Estimates, from a fitted model

# ML-estimated highest phonon frequency [cm⁻¹]; ML-estimated mean atomic volume [Å³]; ML-estimated rigidity modulus [GPa]; ML-estimated Debye temperature [kelvin]; ML-estimated melting temperature T_m [kelvin]
Zr17C14: 635 14.08 134 600 3150
NiCS₂: 1206 16.14 24.4 300 932
NdCoPRuO₇: 1044 12.11 47.2 400 1556
Li₂Ni(MoO₄)₂: 920 11.35 41.3 440 1292
CaP₂O₄: 1072 14.00 25.6 400 1022
LiFe₀.₅Ca₁.₅O₄: 748 11.53 44.7 490 1293
Li₂SiF₆ (lithium hexafluorosilicate) [#225]: 753 9.92 29.0 470 758
DySbO₄: 771 12.74 70 420 2059
Li₃Y₃Ce₂Te₁₀: 266 30.5 17.8 190 1351
YBCl: 735 18.39 35.6 360 1539
Sn₀.₉₂Pt₀.₀₈O₂: 798 11.78 98 520 1970
Cu4Nb2O9: 840 11.94 43.8 380 1550
K0.98Sr0.02FeMn0.02Zn0.01S1.98: 407 24.9 12.0 240 1132
VHO₂: 1872 8.69 68 590 1503
Ni₄Ta₂O₉: 809 10.49 83 490 2090
Mg₂V₁.₈Sb₀.₂O₇: 986 12.05 48.6 540 1432
Sr(HO)2: 3942 11.96 19.6 340 1016
Li₀.₇₅K₀.₂₅SbSn: 302 28.4 15.1 190 785
LiAlH₂CO₅: 3304 9.32 31.1 550 846
NaBr0.03Cl0.97 [Fm-3m]: 176 22.7 14.2 310 1040
CsFe(SO₄)₂: 1269 15.05 23.8 330 1014
Dy₄Sn(SeO)₄: 536 19.15 39.9 270 1770
Ir₀.₁Ru₀.₉O₂: 737 10.46 101 540 1734
Ta₃GaN: 597 14.23 109 320 2180